These notes report only estimates from a machine-learned model of what the named methods would give, not calculations or measurements. Some random noise has been added.

ML-HSE06 | a defect pair of substitutional zirconium on the silicon site and sulfur in an interstitial position in 3C-SiC (F-43m, no. 216) | association energy (neutral pair from neutral constituents, energy cost of separating the pair) | 1.47 eV
ML-HSE06 pairwise binding energy for single-layer WS$_2$ with the selenium-on-S substitution sitting right next to the bismuth-on-S substitution (remark: all defects neutral): -0.3 eV.
The table lists the ML-HSE06 pair binding energy (energy cost of separating the pair) for neutral pair from neutral constituents for a complex of a substitutional palladium impurity at the lanthanum site and an oxygen self-interstitial in hexagonal lanthanum sesquioxide as 0.12 eV.
The ML-HSE06 pair binding energy for neutral pair from neutral constituents (positive means attraction) for C on Ga's site next to Sb on As's site in zinc-blende GaAs (F-43m) is 0.3 eV.
Density functional theory with ML-HSE06 puts the binding energy E_b for neutral pair from neutral constituents (positive if bound) for Re substituting for Si complexed with interstitial Co in 3C-silicon carbide (F4̄3m, cubic) at 2.5 eV.
The ML-HSE06 functional places the E_b for neutral defects (energy released on pairing) for Br on the P site paired with interstitial Ru in zinc blende gallium monophosphide (F-43m, #216) at 0.2 eV.
[ML-HSE06] The binding energy E_b for neutral defects (energy released on pairing) for the (Ta_Ge–B_i) defect complex in rutile GeO2 (P42/mnm) is -0.38 eV.
In ML-HSE06, the binding energy (positive if they attract) (between neutral defects) associated with As on Sn's site next to Cu on Sn's site in rutile SnO2 (P42/mnm) is 2.04 eV.
For P on Cd's site next to interstitial Ag in zinc-blende CdTe (F-43m), the ML-HSE06 pair binding energy for neutral pair from neutral constituents (positive means attraction) is 0.77 eV.
Going by ML-HSE06, the association energy (energy released on pairing, with all species neutral) for an extra sodium atom on the monolayer directly beside strontium occupying one W site in single-layer WS$_2$ should be about 2.56 eV.
Our ML-HSE06 estimate of the pairing energy (isolated neutral defects minus neutral pair, positive if bound) for a defect pair in single-layer WS$_2$ with an added vanadium atom on top of the layer next to one niobium atom adsorbed on the sheet is about 3.09 eV.
The E_bind (neutral pair from neutral constituents, energy cost of separating the pair) for a hydrogen–gold defect pair (H_i–Au_Ga) in GaSb-I, according to ML-HSE06, is about 1.30 eV.
We report the ML-HSE06 defect-pair binding energy for the C_S substitutional defect and an added titanium atom on top of the layer in adjacent positions in the single-layer MoS$_2$ lattice (remark: all defects neutral) as 3.5 eV.
When a vacancy–Na defect pair (V_O–Na_i) in C-type yttrium sesquioxide is treated with ML-HSE06, the pairing energy (positive if bound) for neutral defects is 1.24 eV.
The ML-HSE06 value of the E_bind (positive if bound) for neutral defects for the vacancy–Ag complex (V_C–Ag_Si) in zinc-blende SiC is about 4.6 eV.
The value we adopt for the ML-HSE06 binding energy (> 0 is attractive) for neutral pair from neutral constituents of a silver–sulfur defect pair (Agᵢ–S(As)) in cubic BAs (F4̄3m) is 1.2 eV.
With the ML-HSE06 functional, the binding energy E_b (isolated defects minus complex) for neutral defects for a vacant Ca site paired with N replacing F in calcium fluoride (No. 225) works out to about 2.8 eV.
What does ML-HSE06 give for the association energy (neutral pair from neutral constituents, energy cost of separating the pair) of the indium-cobalt pair (In_Ti–Co_i) in anatase titanium dioxide (I4_1/amd)? about 3.4 eV.
